# Neural-network predictions for materials that may not exist (not simulated directly)

When amorphous Fe25Se75 is calculated with ML-r²SCAN+rVV10 (remark: a learned potential made the glass), the density (d) is 4.6 g cm⁻³.